A fitted model's guesses (not calculations).

ML-HSE06+SOC gives the junction between InGaAs (25% In) and Al<sub>0.75</sub>Ga<sub>0.25</sub>As<sub>0.6875</sub>Sb<sub>0.3125</sub> on Zn<sub>0.875</sub>Cd<sub>0.125</sub>Se(001) (remark: this method failed a lab check) a valence band offset ΔE<sub>v</sub> (positive if lower in the second layer) of -0.05 eV. ML-HSE06+SOC gives In0.3125Ga0.6875As0.25Sb0.75/Hg0.125Cd0.875Te on Hg0.625Mg0.375Te(001) (remark: this method failed a lab check) a valence band offset ΔE<sub>v</sub> (positive if lower in the second layer) of 0.66 eV. ML-HSE06+SOC predicts that the junction between Hg<sub>0.125</sub>Zn<sub>0.75</sub>Mg<sub>0.125</sub>S and Al<sub>0.4375</sub>Ga<sub>0.5625</sub>As<sub>0.9375</sub>Sb<sub>0.0625</sub> on GaAs<sub>0.1875</sub>P<sub>0.8125</sub>(001) (remark: this method failed a lab check) has a valence band offset ΔE<sub>v</sub> (positive if lower in the second layer) of -1.60 eV. ML-HSE06+SOC gives InAs0.875Sb0.125/ZnS0.25Se0.0625Te0.6875 on CdTe(001) (remark: this method failed a lab check) a valence band offset ΔE<sub>v</sub> (positive if lower in the second layer) of 0.23 eV. ML-HSE06+SOC predicts that Al0.5625Ga0.4375As/MgS on Hg0.5Zn0.5S(001) (remark: this method failed a lab check) has a valence band offset ΔE<sub>v</sub> (positive if lower in the second layer) of 2.37 eV. ML-HSE06+SOC predicts that the junction between SiGe (28.125% Ge) and SiGe (43.75% Ge) on Si<sub>0.75</sub>Ge<sub>0.25</sub>(001) (remark: this method failed a lab check) has a valence band offset ΔE<sub>v</sub> (positive if lower in the second layer) of -0.16 eV. ML-HSE06+SOC predicts that In0.625Ga0.375As/In0.6875Al0.3125As on InP(001) (remark: this method failed a lab check) has a valence band offset ΔE<sub>v</sub> (positive if lower in the second layer) of 0.14 eV. ML-HSE06+SOC predicts that Ge/In0.1875Ga0.8125As on AlSb(001) (remark: this method failed a lab check) has a valence band offset ΔE<sub>v</sub> (positive if lower in the second layer) of 0.46 eV. ML-HSE06+SOC gives the junction between SiGe (84.375% Ge) and In<sub>0.375</sub>Al<sub>0.625</sub>As<sub>0.25</sub>P<sub>0.75</sub> on Si<sub>0.5</sub>Ge<sub>0.5</sub>(001) (remark: this method failed a lab check) a valence band offset ΔE<sub>v</sub> (positive if lower in the second layer) of 1.07 eV. ML-HSE06+SOC gives the junction between GaAsSb (56.25% Sb) and GaAsSb (81.25% Sb) on GaAs(001) (remark: this method failed a lab check) a valence band offset ΔE<sub>v</sub> (positive if lower in the second layer) of -0.26 eV. ML-HSE06+SOC predicts that the junction between Zn<sub>0.5625</sub>Cd<sub>0.4375</sub>S<sub>0.3125</sub>Se<sub>0.6875</sub> and GaAsP (25% P) on GaAs(110) (remark: this method failed a lab check) has a valence band offset ΔE<sub>v</sub> (positive if lower in the second layer) of -0.88 eV. ML-HSE06+SOC gives the junction between AlGaSb (87.5% Al) and InAlP (62.5% In) on GaSb(001) (remark: this method failed a lab check) a valence band offset ΔE<sub>v</sub> (positive if lower in the second layer) of 0.55 eV. ML-HSE06+SOC predicts that the junction between InGaAs (87.5% In) and InGaAs (81.25% In) on In<sub>0.0625</sub>Al<sub>0.9375</sub>As<sub>0.5</sub>P<sub>0.5</sub>(001) (remark: this method failed a lab check) has a valence band offset ΔE<sub>v</sub> (positive if lower in the second layer) of 0.03 eV. ML-HSE06+SOC gives the junction between InP and Cd<sub>0.375</sub>Mg<sub>0.625</sub>S<sub>0.3125</sub>Se<sub>0.6875</sub> on Si(001) (remark: this method failed a lab check) a valence band offset ΔE<sub>v</sub> (positive if lower in the second layer) of 1.10 eV. ML-HSE06+SOC predicts that the junction between HgMgS (68.75% Hg) and HgCdSe (6.25% Hg) on CdSe(001) (remark: this method failed a lab check) has a valence band offset ΔE<sub>v</sub> (positive if lower in the second layer) of -0.10 eV. ML-HSE06+SOC predicts that Cd0.875Mg0.125S0.5Se0.5/InP on InP(001) (remark: this method failed a lab check) has a valence band offset ΔE<sub>v</sub> (positive if lower in the second layer) of -0.65 eV. ML-HSE06+SOC gives the junction between SiGe (6.25% Ge) and SiGe (53.125% Ge) on Si<sub>0.5</sub>Ge<sub>0.5</sub>(001) (remark: this method failed a lab check) a valence band offset ΔE<sub>v</sub> (positive if lower in the second layer) of -0.26 eV. ML-HSE06+SOC gives the junction between In<sub>0.3125</sub>Ga<sub>0.6875</sub>As<sub>0.5625</sub>P<sub>0.4375</sub> and AlGaAs (93.75% Al) on GaP(001) (remark: this method failed a lab check) a valence band offset ΔE<sub>v</sub> (positive if lower in the second layer) of 0.42 eV. ML-HSE06+SOC predicts that the junction between AlGaAs (31.25% Al) and Si on InAs(001) (remark: this method failed a lab check) has a valence band offset ΔE<sub>v</sub> (positive if lower in the second layer) of -0.08 eV. ML-HSE06+SOC gives the junction between ZnCdSe (37.5% Zn) and InP on InP(001) (remark: this method failed a lab check) a valence band offset ΔE<sub>v</sub> (positive if lower in the second layer) of -0.33 eV. ML-HSE06+SOC gives MgS0.3125Te0.6875/Cd0.5625Mg0.4375S0.25Se0.75 on MgS0.3125Te0.6875(001) (remark: this method failed a lab check) a valence band offset ΔE<sub>v</sub> (positive if lower in the second layer) of 0.44 eV. ML-HSE06+SOC gives Si0.75Ge0.25/Si0.65625Ge0.28125Sn0.0625 on Si(110) (remark: this method failed a lab check) a valence band offset ΔE<sub>v</sub> (positive if lower in the second layer) of -0.27 eV. ML-HSE06+SOC gives In0.5625Al0.4375As/In0.125Ga0.875As0.125Sb0.875 on AlAs0.3125Sb0.6875(001) (remark: this method failed a lab check) a valence band offset ΔE<sub>v</sub> (positive if lower in the second layer) of -0.83 eV. ML-HSE06+SOC gives the junction between InAsP (31.25% P) and InGaSb (18.75% In) on GaSb(001) (remark: this method failed a lab check) a valence band offset ΔE<sub>v</sub> (positive if lower in the second layer) of -0.70 eV. ML-HSE06+SOC predicts that the junction between InGaAs (87.5% In) and InAlSb (18.75% In) on InAs(001) (remark: this method failed a lab check) has a valence band offset ΔE<sub>v</sub> (positive if lower in the second layer) of -0.34 eV. ML-HSE06+SOC predicts that the junction between CdSeTe (18.75% Te) and GaAsSb (37.5% Sb) on ZnTe(001) (remark: this method failed a lab check) has a valence band offset ΔE<sub>v</sub> (positive if lower in the second layer) of -0.96 eV. ML-HSE06+SOC predicts that the junction between In<sub>0.5625</sub>Ga<sub>0.4375</sub>As<sub>0.0625</sub>Sb<sub>0.9375</sub> and In<sub>0.6875</sub>Al<sub>0.3125</sub>As<sub>0.875</sub>Sb<sub>0.125</sub> on GaSb(001) (remark: this method failed a lab check) has a valence band offset ΔE<sub>v</sub> (positive if lower in the second layer) of 0.69 eV. ML-HSE06+SOC gives In0.1875Al0.8125As0.0625P0.9375/Hg0.1875Zn0.8125S on In0.1875Al0.8125As0.0625P0.9375(001) (remark: this method failed a lab check) a valence band offset ΔE<sub>v</sub> (positive if lower in the second layer) of 0.46 eV. ML-HSE06+SOC predicts that the junction between MgSSe (87.5% Se) and AlGaSb (93.75% Al) on CdSe<sub>0.25</sub>Te<sub>0.75</sub>(110) (remark: this method failed a lab check) has a valence band offset ΔE<sub>v</sub> (positive if lower in the second layer) of -1.99 eV. ML-HSE06+SOC predicts that the junction between In<sub>0.1875</sub>Al<sub>0.8125</sub>As<sub>0.8125</sub>P<sub>0.1875</sub> and InAsP (87.5% P) on InP(110) (remark: this method failed a lab check) has a valence band offset ΔE<sub>v</sub> (positive if lower in the second layer) of 0.00 eV. ML-HSE06+SOC predicts that the junction between In<sub>0.25</sub>Al<sub>0.375</sub>Ga<sub>0.375</sub>As and GaP on InP(001) (remark: this method failed a lab check) has a valence band offset ΔE<sub>v</sub> (positive if lower in the second layer) of -0.08 eV. ML-HSE06+SOC predicts that the junction between In<sub>0.8125</sub>Ga<sub>0.1875</sub>As<sub>0.875</sub>Sb<sub>0.125</sub> and AlAsSb (50% Sb) on AlP(001) (remark: this method failed a lab check) has a valence band offset ΔE<sub>v</sub> (positive if lower in the second layer) of 0.29 eV.